Estimated by a model fitted to DFT

Crystal & Symmetry & Case & Theory & Result \\
\hline
Y3Al5O12 & Ia-3d & mobile interstitial W in the +1 charge state, garnet & ML-predicted r2SCAN & hopping barrier for long-range diffusion 1.2 eV \\
ZrO2 & P21/c & migration of interstitial Te, monoclinic, charge +2 & ML-estimated HSE06 & energy barrier for diffusion (excluding formation) 2.34 eV \\
YOF & R-3m & interstitial Ru diffusion, rhombohedral, charge +3 & ML-r2SCAN & migration barrier 2.4 eV \\
4H-SiC & - & interstitial Mn atom in the -1 charge state & ML-predicted r2SCAN & migration barrier 2.43 eV \\